Crystal  Space group  System  Method  Remark  Result
strontium titanium oxide (SrTiO$_3$)  I4/mcm, #140  Ti$_{i}$  ML-DD-RSH-CAM  further charges may be stable  charge-state transition level (-/0) referenced to the VBM 4.33 eV
TiGeO$_4$  Cmmm, #65  H$_{i}$  ML-DD-RSH-CAM  further charges may be stable  charge-state transition level (0/+) referenced to the VBM 3.47 eV
MnAl$_2$SeO$_3$  P1, #1  -  ML-r2SCAN  -  enthalpy of formation -2.44 eV/atom
W$_7$Sb$_8$Se$_{14}$  P3, #143  migration of the selenium vacancy, ion charge: 1, path: the easiest  ML-HSE06 on a learned potential's paths  -  migration energy 1.76 eV
C$_{20}$H$_{10}$Gd$_2$O$_{18}$  P$\bar{1}$, #2  -  ML-r²SCAN+rVV10  -  valence-band hole effective mass 7.9 m_0
hexagonal Sc$_3$NaS$_4$  P6$_3$mc  -  ML-r²SCAN+rVV10  -  shear modulus μ 46.3 GPa
Gd$_4$Sn$_3$O$_{12}$  P$\bar{1}$, #2  -  ML-r²SCAN and HSE06  -  ε$_s$ 15.6
Ge–Sb–Se glass (35 at.% Ge, 15 at.% Sb and 50 at.% Se)  -  -  ML-r²SCAN+D3  a learned potential made the glass  estimated E$_g$ excluding tail states 1.36 eV
(100) RbLaCr$_2$O$_8$ surface  I$\bar{4}$m2, #119  -  ML-r2SCAN  -  surface energy 0.28 J m⁻²
Si–Sb–Se glass (14 at.% Si, 13 at.% Sb and 73 at.% Se)  -  -  ML-HSE06  a learned potential made the glass  estimated E$_g$ excluding tail states 2.12 eV
(21$\bar{3}$0) Ru$_6$Si surface  P6$_3$/m, #176  -  ML-r2SCAN  -  adsorption energy of CO calculated with the r²SCAN functional -2.32 eV
Sr2BiF2  I4/mmm  -  ML-r²SCAN+rVV10  -  shear modulus μ 25.3 GPa
Au$_2$ZrS$_3$  P31c, #159  -  ML-r2SCAN  -  enthalpy of formation -0.83 eV/atom
Ba$_x$Pb$_{1-x}$HfO$_3$ (x = 0.5)/LaGaO$_3$ heterojunction, (001) orientation, at the in-plane lattice constant of SrZrO$_3$  -  -  an ML model of a dielectric-dependent hybrid+SOC  this method failed a lab check  conduction band step from the first layer to the second layer 0.55 eV
SbGaO$_3$  Pcca, #54  -  ML-r2SCAN  -  isotopically pure average lattice thermal conductivity at 300 K (r2SCAN, BTE) 3.6 W/m-K
amorphous Sb43Bi7Te50  -  -  ML-r²SCAN+rVV10  a learned potential made the glass  E$_{form}$ 0.01 eV/atom